Estimates, from a fitted model

# ML-estimated characteristic Debye temperature [K]; ML-estimated volume per atom [Å³]
HoB2Pt2C: 336, 12.7
hexagonal PrB5 (P6/mmm): 715, 10.4
BrCl: 128, 31
Al0.7Co1.3: 482, 11.7
Ni0.425Co0.425V2Se4: 276, 18.3
ZrFeTe: 348, 18.9
Mn3Ge2Se6: 196, 23
ScRh2: 347, 16.0